Approximate values: calculated results with some random noise added.

In this work, the hole barrier for Pm-3m FeNi3(111) on R-3m Ge4As2Te7(0001) (remark: this method failed a lab check: a barrier's change between two metals on one substrate) at the approximate r²SCAN+rVV10 with HSE06 band edges level is about 0.10 eV.
The approximate r²SCAN+rVV10 with HSE06 band edges functional places the hole barrier for the RuAl (110)–single-layer TiS₃ interface (remark: the sheet didn't stay whole; this method failed a lab check: a barrier's change between two contacts, against spectra) at 0.98 eV.
For reference, the approximate r²SCAN with HSE06 band edges hole barrier for the Pd–amorphous HfO₂ interface (remark: a learned potential made the glass; doubtful) is 2.77 eV.
In this work, the hole barrier for tetragonal MoSi₂ (110) on top of antifluorite K₂S (111) (remark: this method failed a lab check: a barrier's change between two metals on one substrate) at the approximate r²SCAN+rVV10 with HSE06 band edges level is about 1.09 eV.
The approximate r²SCAN with HSE06 band edges data give the hole barrier for Si (111) contacted by C₄₉-TiSi₂, with segregated Be (remark: this method failed its lab check) as about 1.07 eV.
[approximate r²SCAN with HSE06 band edges] The hole barrier for ZnSe (001) contacted by Ti₂Ga₃ (remark: this method failed its lab check) is 0.89 eV.
For InAlP₂ (110) contacted by HfSn (remark: this method failed its lab check), the hole barrier expected from approximate r²SCAN with HSE06 band edges is about 1.3 eV.
Approximate r²SCAN with HSE06 band edges puts the hole barrier for SnP3 on 6H-SiC(0001) (remark: this method failed its lab check) at 2.3 eV.
The approximate r²SCAN+rVV10 with HSE06 band edges hole barrier for β-W (111) on top of hexagonal MoTe₂ (0001) (remark: this method failed a lab check: a barrier's change between two metals on one substrate) is about 0.33 eV.
In the case of the interface between amorphous Zn₀.₇Hf₀.₃O₁.₃ and 4H-SiC (remark: a learned potential made the glass), the hole barrier from approximate r²SCAN with hybrid band edges is 1.55 eV.
Checked the approximate r²SCAN+rVV10 with HSE06 band edges hole barrier for tetragonal Ti₅Si₄ (001) on top of tetragonal Sr₄P₂O (001) (remark: this method failed a lab check: a barrier's change between two metals on one substrate) and got about 1.70 eV.
For the hole barrier of cubic YB₁₂ (110) on top of pyrochlore Lu₂Sn₂O₇ (110) (remark: this method failed a lab check: a barrier's change between two metals on one substrate), approximate r²SCAN+rVV10 with HSE06 band edges yields about 3.07 eV.
We report the approximate r²SCAN with HSE06 band edges hole barrier for TaN on GaSb(110) (remark: this method failed a lab check: a barrier's change between two contacts on one III–V crystal; this method failed a lab check: a barrier's change between two nitrides or other such compounds on Si or Ge) as -0.16 eV.
For monoclinic NbAs₂ (001) on top of orthorhombic AlTaO₄ (010) (remark: this method failed a lab check: a barrier's change between two metals on one substrate), the hole barrier expected from approximate r²SCAN+rVV10 with HSE06 band edges is 4.41 eV.
The table lists the approximate r²SCAN with HSE06 band edges hole barrier for Si (001) contacted by LuSi, with segregated Ga (remark: this method failed its lab check) as 1.36 eV.
For hexagonal NbN (101̄1) on top of hexagonal CdS (101̄0) (remark: this method failed a lab check: a barrier's change between two metals on one substrate), the approximate r²SCAN+rVV10 with HSE06 band edges hole barrier is about 2.08 eV.
Within the approximate r²SCAN+rVV10 with HSE06 band edges approximation, the hole barrier for hexagonal Ti₅Si₃ (101̄0) on top of cubic PbS (110) (remark: this method failed a lab check: a barrier's change between two metals on one substrate) takes the value about 1.42 eV.
For rhombohedral Bi₃Se₄ (0001) on top of cubic SiGe (110) (remark: this method failed a lab check: a barrier's change between two metals on one substrate), the approximate r²SCAN+rVV10 with HSE06 band edges hole barrier is 0.53 eV.
